{"formula": "magnesium cadmium zinc sulfide (Mg₂Cd₅Zn₂S₉)", "sg": "C2", "case": "Ga substitutional on Zn (Ga_Zn)", "xc": "an ML model of the study of a defect (r2SCAN+rVV10, against HSE06's band edges)", "remark": "further charges may be stable", "defect formation energy at mid-gap under the most favorable growth conditions [eV]": -0.57}
{"formula": "magnesium beryllium selenide (MgBe₃Se₄)", "sg": "P4̄3m", "case": "Cu substitutional on Be (Cu_Be), in the growth environment that most promotes this defect", "xc": "ML-r2SCAN+rVV10 with HSE06 band edges", "remark": "further charges may be stable", "E_form (EF at midgap) [eV]": -0.02}
{"formula": "BaZn₂C₂O₇", "sg": "Cmcm", "case": "Li substitutional on Zn (Li_Zn), in the growth environment that most promotes this defect", "xc": "ML-r2SCAN with HSE06 band edges", "remark": "further charges may be stable", "E_form (EF at midgap) [eV]": -0.25}
{"formula": "ordered Ba₀.₈Sr₀.₂Te", "sg": "I4/mmm", "case": "missing Sr atom (V_Sr), in the growth environment that most promotes this defect", "xc": "ML-r2SCAN+rVV10 with HSE06 band edges", "remark": "further charges may be stable", "E_form (EF at midgap) [eV]": 1.39}